Machine-learning estimates, not calculations

Crystal & Symmetry & Case & Theory & Remark & Result \\
\hline
Si & - & N in an interstitial position neighboring Fe in an interstitial position (N$_\text{i}$–Fe$_\text{i}$) & ML-predicted HSE & - & E$_{bind}$ for neutral defects (positive means attraction) 1.46 eV \\
GaN & - & Ga vacancy defect neighboring a substitutional Si impurity at the N site (Vac$_\text{Ga}$–Si$_\text{N}$) & surrogate HSE & shallow levels aren't counted & (4+/3+) charge transition level below the CBM 2.16 eV \\
m-ZrO$_2$ & - & substitutional Sb impurity at the Zr site neighboring a substitutional Lu impurity at the Zr site (Sb$_\text{Zr}$–Lu$_\text{Zr}$) & ML-HSE & - & E$_{bind}$ for neutral defects (positive means attraction) 3.65 eV \\
monoclinic HfO$_2$ & #14 & Cr in an interstitial position neighboring a substitutional C impurity at the Hf site (Cr$_\text{i}$–C$_\text{Hf}$) & estimated HSE & - & E$_{bind}$ for C$_\text{Hf}^{×}$ + Cr$_\text{i}^{•}$ -> (C$_\text{Hf}$-Cr$_\text{i}$)$^{•}$ (positive means attraction) 1.95 eV \\
beta-Ga$_2$O$_3$ & #12 & Li in an interstitial position neighboring a substitutional Lu impurity at the Ga site (Li$_\text{i}$–Lu$_\text{Ga}$) & estimated HSE & - & E$_{bind}$ for Lu$_\text{Ga}^{×}$ + Li$_\text{i}^{•}$ -> (Lu$_\text{Ga}$-Li$_\text{i}$)$^{•}$ (positive means attraction) 0.06 eV \\
ZnTe & F-43m & Zr migration by the interstitial mechanism, zinc-blende, charge +4 & ML-estimated r²SCAN & - & migration barrier 1.68 eV \\
SiC & P63mc & As migration by the interstitial mechanism, 4H, charge 0 & ML-estimated r²SCAN & - & migration barrier 1.66 eV \\
AlN & - & native N interstitial neighboring a substitutional Sb impurity at the Al site (N$_\text{i}$–Sb$_\text{Al}$) & estimated HSE & - & E$_{bind}$ for Sb$_\text{Al}^{×}$ + N$_\text{i}$′ -> (Sb$_\text{Al}$-N$_\text{i}$)′ (positive means attraction) 1.64 eV \\
GaSb & - & Co diffusing interstitially, neutral charge state & ML-predicted r²SCAN & - & migration barrier 0.27 eV \\
SiO2 & P3221 & Br migration by the interstitial mechanism, α-quartz, charge +1 & ML-estimated HSE & - & migration barrier 0.56 eV \\
BN & F-43m & Cd on B's site next to La on B's site & ML-estimated HSE & - & E$_{bind}$ for Cd$_\text{B}$′ + La$_\text{B}^{×}$ -> (Cd$_\text{B}$-La$_\text{B}$)′ (positive means attraction) 0.07 eV \\
anatase TiO$_2$ & #141 & substitutional Lu impurity at the Ti site neighboring a substitutional Ba impurity at the Ti site (Lu$_\text{Ti}$–Ba$_\text{Ti}$) & surrogate HSE & shallow levels aren't counted & (+/0) charge transition level above the VBM 0.93 eV \\
hexagonal La$_2$O$_3$ & - & Na in an interstitial position neighboring a substitutional C impurity at the La site (Na$_\text{i}$–C$_\text{La}$) & ML-predicted HSE & shallow levels aren't counted & (3−/4−) charge transition level above the VBM 4.14 eV \\
2H-WS$_2$ & #194 & native W interstitial neighboring a substitutional Si impurity at the S site (W$_\text{i}$–Si$_\text{S}$) & surrogate HSE & - & E$_{bind}$ for Si$_\text{S}^{×}$ + W$_\text{i}^{••}$ -> (Si$_\text{S}$-W$_\text{i}$)$^{••}$ (positive means attraction) 1.47 eV \\
zinc-blende Si$_{0.5}$Ge$_{0.5}$ & - & F in an interstitial position neighboring a substitutional S impurity at the Si site (F$_\text{i}$–S$_\text{Si}$), chemically ordered alloy & ML-predicted HSE & - & E$_{bind}$ for neutral defects (positive means attraction) 1.39 eV \\
α-SnO & P4/nmm & Nb on Sn's site next to a vacancy of O & estimated HSE & - & E$_{bind}$ for Nb$_\text{Sn}^{•}$ + Vac$_\text{O}^{×}$ -> (Nb$_\text{Sn}$-Vac$_\text{O}$)$^{•}$ (positive means attraction) 0.05 eV \\